P63mc MoN(10-10) on Pnma Ru2Si(001), fit 3 | ML-r2SCAN+rVV10 (remark: this method failed a lab check) | work of separation W$_{sep}$: 3.6 J/m²
orthorhombic CaZn(CO$_{3}$)(OH) [#31], (010) surface plane, from the bulk band edges | ML-r2SCAN | ionisation energy: 6.2 eV
monoclinic V$_{2}$GaIr$_{8}$Ru [#10] | ML-r2SCAN | Drude plasma frequency: 4.1 eV
tetragonal CdAs$_{2}$ [#98], Cr$_{As}$ | ML-r2SCAN+rVV10 with HSE06 band edges (remark: further charges may be stable) | (0/-) thermodynamic transition level above the valence band edge: 0.7 eV